Approximate values: calculated results with some random noise added.

According to approximate HSE06, the transition level below conduction band (0/-2) for Mg on Ti's site in tetragonal SrTiO3 (I4/mcm) (remark: sensitive to the host's soft mode; the perfect host can distort, which the reference lacks; the host may rearrange around Mg_Ti(0)) equals about 2.74 eV.
The predicted lowest energy found relative to the nearest pair (charge +1, 4.16 Å apart) for F on O's site next to Ga on Al's site in alpha-Al2O3 (R-3c), using approximate r²SCAN, is about 0.11 eV.
Entry for v_Al-mediated B_Al diffusion in wurtzite AlN (triply negative): approximate HSE06 top of the highest hop in which the guest moves = 0.93 eV.
Within the approximate r²SCAN+rVV10 with HSE06 band edges approximation, the hole barrier for a film of I4/mcm W5Si3(100) on P4_2/mnm MnF2(100) (remark: this method failed a lab check: a barrier's change between two metals on one substrate) takes the value 2.19 eV.
The predicted transition level above valence band (0/-1) for a complex of Sn-site Zn and Sn-site Ga in rutile O2Sn (#136) (remark: the host may rearrange around Ga_Sn–Zn_Sn(0); the host may rearrange around Ga_Sn–Zn_Sn(-1)), using approximate HSE06, is 1.28 eV.
For a Cd0.3125Mg0.6875S0.1875Se0.8125/Hg0.4375Zn0.5625Se0.8125Te0.1875 heterostructure (substrate: InP(001)), we find the approximate HSE06 with spin–orbit coupling electron barrier from the first layer into the second to be about -1.2 eV.
For interstitial O next to interstitial O in HfZrO4 (Pc, an ordered alloy), the approximate HSE06 metastable transition level below conduction band (+2/+1) is about 4.1 eV.
Density functional theory with approximate r²SCAN puts the binding energy (positive if they attract) (Cl_S(+1) + v_Mo(-2) → Cl_S–v_Mo(-1)) for a complex of a missing Mo atom and S-site Cl in 2H-MoS2 at about 2.02 eV.
If approximate HSE06 is used for Ta on Zr's site next to interstitial O in monoclinic ZrO2 (P21/c), the resulting metastable transition level above valence band (0/-1) is about 1.46 eV.
The entry for interfacial N-site Se in the Al0.25Ga0.75N/GaN(0001) heterostructure (2.85×10¹⁴ per cm²) records the approximate HSE06 segregation energy (from the interior of GaN) as 0.0 eV.
